Neural-network predictions for possibly hypothetical materials:

BaSbAs [C2/m]; ML-HSE; predicted energy band gap 0.0 eV
junction between ZnxCd1−xSe (x = 0.1875) and HgxMg1−xSe (x = 0.0625), strained to GaSb (001); ML-HSE06 with spin–orbit coupling (remark: this method failed a lab check); conduction-band offset (Hg0.0625Mg0.9375Se minus Zn0.1875Cd0.8125Se) 0.9 eV
cubic Co2MnGa(110)/orthorhombic perovskite BaTiO3(010) contact; ML-r²SCAN+rVV10 with HSE06 band edges (remark: this method failed a lab check); Ec − EF at the interface 0.2 eV
Ba4RhTaO8 [Cmmm]; ML-r²SCAN+U and HSE06; ε∞ 4.5
triclinic Ce4Mn3FeSn8O20 [P1]; ML-r²SCAN+U; modulus of rigidity (G) 27 GPa
trigonal SrBe2As2 [P-3m1], Be vacancy defect, in the growth that favours it most; ML-r²SCAN with HSE06 band edges (remark: further charges may be stable); defect formation energy E^f for a mid-gap Fermi level 0.5 eV
cubic YB6(110)/trigonal MgI2(0001) contact; ML-r²SCAN+rVV10 with HSE06 band edges (remark: this method failed a lab check); Ec − EF at the interface 0.8 eV
monoclinic Ca2ZnAsP [P21/m], Ca-on-As antisite, in the growth that favours it most; ML-r²SCAN with HSE06 band edges (remark: further charges may be stable); defect formation energy E^f for a mid-gap Fermi level 3.1 eV
Ge in Ni at 450 K; ML-r²SCAN; free energy of grain boundary segregation -0.4 eV
junction between GaSb and InAs1−xPx (x = 0.875), strained to GaSb (001); ML-HSE06 with spin–orbit coupling (remark: this method failed a lab check); valence-band offset (GaSb minus InAs0.125P0.875) 0.8 eV
tetragonal SrF2 [I41/amd], vacancy-mediated F self-diffusion, ion charge: -1, path: the easiest; ML-r²SCAN on a learned potential's paths; activation energy for migration 0.2 eV
non-crystalline silicon yttrium oxynitride (Y/(Si+Y) = 0.32, N/(N+O) = 0.37); ML-r²SCAN (remark: a learned potential made the glass); E_form -2.5 eV atom⁻¹
junction between InxGa1−xN (x = 0.25) and In0.0625Al0.3125Ga0.625N, strained to Al0.9375Ga0.0625N (0001); ML-HSE06 with spin–orbit coupling (remark: this method failed a lab check); conduction-band offset (In0.0625Al0.3125Ga0.625N minus In0.25Ga0.75N) 0.9 eV
rhombohedral Sb2Te3(0001) covered by rhombohedral InSe(0001); ML-r²SCAN+rVV10 with HSE06 band edges; valence-band offset (InSe minus Sb2Te3) -0.8 eV
rhombohedral RbSmO2(0001) covered by 4H SiC(0001)A; ML-r²SCAN+rVV10 with HSE06 band edges (remark: 4f levels left out); valence-band offset (SiC minus RbSmO2) -1.3 eV
hexagonal DyZnAsO [P63mc], interstitial H; an ML model of the study of a defect (r²SCAN, against HSE06's band edges) (remark: further charges may be stable); formation energy of the defect with the Fermi level at mid-gap, under growth conditions that favour it 1.0 eV
tetragonal Gd2O2Te [I4/mmm], vacancy-mediated Gd self-diffusion, ion charge: 3, path: the easiest; ML-HSE06 on a learned potential's paths; activation energy for migration 2.5 eV
orthorhombic CaSrCu [Cmcm]; ML-r²SCAN; modulus of rigidity (G) 12 GPa
orthorhombic CsH2PO2 [Pnma]; ML-r²SCAN; average electron effective mass 1.4 m_0
Fm-3m ScSb(100) on R-3m NiBr2(0001); ML-r²SCAN+rVV10 with HSE06 band edges (remark: this method failed a lab check); Ec − EF at the interface 0.9 eV
junction between PbTiO3 and SrGeO3, strained to GdScO3 (001); an ML model of a dielectric-dependent hybrid with spin–orbit coupling (remark: this method failed a lab check); valence-band offset (PbTiO3 minus SrGeO3) 1.0 eV
non-crystalline Ge0.32Sb0.25S0.43; ML-r²SCAN+rVV10 (remark: a learned potential made the glass); E_form -0.1 eV atom⁻¹
orthorhombic K4Nb2S11 [Pca21], temperature: 300; ML-r²SCAN+rVV10; isotopically pure average lattice thermal conductivity at 300 K (r2SCAN, BTE) 0.4 W/mK
monoclinic Ca2SiO4 [P21/c]; ML-G0W0 with spin-orbit coupling; predicted energy band gap 7.9 eV